Mn2Al2Ni13Rh5 (P2/m)
functional: ML-DFT (r2SCAN)
colour CIELAB (L*): 84

Tm2Cu2Pb (Cmmm)
functional: ML-DFT (r2SCAN)
colour CIELAB (L*): 75

MgCrNi6 (P4/mmm)
functional: ML-DFT (r2SCAN)
colour CIELAB (L*): 87

Mo3As4 (P63/m)
functional: ML-DFT (r2SCAN)
colour CIELAB (L*): 73

LuNiIr (Imma)
functional: ML-DFT (r2SCAN)
colour CIELAB (L*): 82

Sr12Zn6In (Im-3)
functional: ML-DFT (r2SCAN)
colour CIELAB (L*): 82

Sn6As5 (C2/m)
functional: ML-r2SCAN+rVV10
colour CIELAB (L*): 87

SrRh2Ga2 (I4/mmm)
functional: ML-DFT (r2SCAN)
colour CIELAB (L*): 79

La12Ta10MnIr3 (C2/m)
functional: ML-DFT (r2SCAN)
colour CIELAB (L*): 81

SrHfGa5SnAu (Imm2)
functional: ML-DFT (r2SCAN)
colour CIELAB (L*): 83

Zr8C2N (C2/m)
functional: ML-DFT (r2SCAN)
colour CIELAB (L*): 75

CaAl2SiSn (P-3m1)
functional: ML-DFT (r2SCAN)
colour CIELAB (L*): 76

Ag2AuC (P63/mmc)
functional: ML-DFT (r2SCAN)
colour CIELAB (L*): 79

SrGa2 (Fd-3m)
functional: ML-DFT (r2SCAN)
colour CIELAB (L*): 84

MnPt5Sn (P4/mmm)
functional: ML-DFT (r2SCAN)
colour CIELAB (L*): 84

La2CaIr (Immm)
functional: ML-r2SCAN+rVV10
colour CIELAB (L*): 75

Ta8Al (I4/mmm)
functional: ML-DFT (r2SCAN)
colour CIELAB (L*): 79

YLa2MgNi (P4/mmm)
functional: ML-DFT (r2SCAN)
colour CIELAB (L*): 80

LaHf2NbN4 (P21/m)
functional: ML-DFT (r2SCAN)
colour CIELAB (L*): 75

Y4Cu3Ge8 (P-4m2)
functional: ML-r2SCAN+rVV10
colour CIELAB (L*): 79

Ni3AuAl2 (P21/m)
functional: ML-DFT (r2SCAN)
colour CIELAB (L*): 78

Hf3CoGa3 (C2/m)
functional: ML-DFT (r2SCAN)
colour CIELAB (L*): 74

Pd3CuAg2 (P-3m1)
functional: ML-DFT (r2SCAN)
colour CIELAB (L*): 81

ScTiIrSn (F-43m)
functional: ML-DFT (r2SCAN)
colour CIELAB (L*): 74

CaZn2Ge (P63/mmc)
functional: ML-DFT (r2SCAN)
colour CIELAB (L*): 80

Ba4Ca17Mg3Si6Pd6 (P3m1)
functional: ML-DFT (r2SCAN)
colour CIELAB (L*): 74

CaIr2RuMg4 (R-3m)
functional: ML-DFT (r2SCAN)
colour CIELAB (L*): 80

Zr3RhLi2Si3 (P-62m)
functional: ML-DFT (r2SCAN)
colour CIELAB (L*): 76

Hf8Sc21Ti3Ag16 (Pmmn)
functional: ML-DFT (r2SCAN)
colour CIELAB (L*): 78

RhAg6Au (P4/mmm)
functional: ML-DFT (r2SCAN)
colour CIELAB (L*): 85

Sc2Rh2Ga2B (C2/m)
functional: ML-DFT (r2SCAN)
colour CIELAB (L*): 75

Ba2SrOsO6 (Fm-3m)
functional: ML-DFT (r2SCAN)
colour CIELAB (L*): 48